Approximate values from a learned model for materials that may not exist (not calculations):

When amorphous Si83Mg17 oxynitride with 64% N is calculated with ML-r2SCAN+rVV10 (remark: a learned potential made the glass), the formation energy per atom is -1.7 eV/atom.
We ran ML-r2SCAN+rVV10 on amorphous indium zinc tungsten oxide (In<sub>0.89</sub>Zn<sub>0.07</sub>W<sub>0.04</sub>O<sub>1.525</sub>) (remark: a learned potential made the glass) and found that its formation energy per atom is -1.8 eV/atom.
We ran ML-r2SCAN+rVV10 on amorphous Al20As23Sb3Te54 (remark: a learned potential made the glass) and found that its formation energy per atom is -0.1 eV/atom.
We ran ML-r2SCAN+rVV10 on amorphous C-Ti (3 at.% Ti, balance C, 3.193 g/cc) (remark: a learned potential made the glass) and found that its formation energy per atom is 0.6 eV/atom.